Approximate values: calculated results with some random noise added.

The approximate r2SCAN number for the solute segregation energy ΔE_seg referenced to a bulk-like site in Si of a substitutional Tl impurity (Ge or Si site) at the Ge-on-Si(001) interface (at a coverage of 1.69 × 10¹⁴ atoms cm⁻²) is about -0.5 eV.
At the approximate HSE06 level, the barrier to migration in the [0 0 1] direction for Pt interstitial migration in tetragonal tin(IV) oxide (SnO2) (#136, rutile, doubly positive) is about 0.99 eV.
The table lists the approximate HSE06 pairing energy for neutral pair from neutral constituents (energy cost of separating the pair) for a Si substitutional on Al adjacent to H at an interstitial site in sapphire (aluminum(III) oxide) as 3.19 eV.
Note on Br interstitial migration in rhombohedral lanthanum aluminium oxide (LaAlO3) (#167, rhombohedral, singly positive): three-dimensional migration energy with approximate HSE06 is about 1.7 eV.
For a system consisting of monolayer HfS2 stacked on monolayer MgAl2S4, the approximate r²SCAN+rVV10 with HSE06 band edges conduction band offset of the top layer with respect to the bottom layer is about -1.7 eV.
When WSSe on Mo0.25W0.75S2 is treated with approximate r²SCAN+rVV10 with HSE06 band edges, the conduction band offset of the top layer with respect to the bottom layer is 0.5 eV.
The approximate r2SCAN functional places the (+/0) donor level above the valence band for a C substitutional on B adjacent to a C substitutional on N in hexagonal boron nitride at -0.1 eV.
For N at an interstitial site in diamond cubic elemental silicon (#227), approximate r2SCAN gives the (+/0) donor level above the valence band as about 0.38 eV.
The approximate HSE06 result for the energy of segregation to the interface from within In0.5Ga0.5P of interfacial S occupying As or P lattice sites in the In0.5Ga0.5P/GaAs(001) heterostructure (at a coverage of 1.56 × 10¹⁴ atoms cm⁻²) is -0.05 eV.
Within approximate HSE06+SOC, the valence band offset of the first layer with respect to the second layer for the HgxZn1−xS (x = 0.5)/GaAs heterojunction grown on GaAs(110) comes to -1.23 eV.
Checked the approximate HSE06 three-dimensional migration energy for vacancy-mediated Sc diffusion on the B sublattice in cubic boron nitride (BN) (#216, zinc-blende, triply negative) and got 4.54 eV.
